Machine-learning estimates, not calculations

GaGeTe(0001)/BaTe(100) was studied in ML-r2SCAN+rVV10, where its work of separation equals 0.3 J/m².